At the ML-r²SCAN level, Zr2Pd on AlP(001) shows an interface energy of -0.02 J/m². At the ML-r²SCAN+rVV10 level, single-layer ZrNCl contacted by Pt(111) shows a unrelaxed work of separation of 0.40 J/m².